Machine-learning estimates, not calculations

Compound  Method  Remark  Work of separation [J m-2]
P6/mmm YB2(11-20) on I4mm Pb2ZrTiO6(110) [perovskite (100)]  ML-r2SCAN+rVV10  this method failed a lab check: work of separation  1.92